Surrogate-model predictions

{"formula": "4H-silicon carbide", "case": "vacancy–silicon complex (V_C–Si_C)", "xc": "ML-predicted HSE06 hybrid DFT", "remark": "shallow levels aren't counted", "(+1/0) charge transition level above the VBM [eV]": 1.52}
{"formula": "2H-MoS2", "sg": "P63/mmc", "case": "In on Mo's site next to a vacancy of Mo", "xc": "estimated HSE06 hybrid DFT", "remark": "shallow levels aren't counted", "(0/−1) charge transition level above the VBM [eV]": 0.05}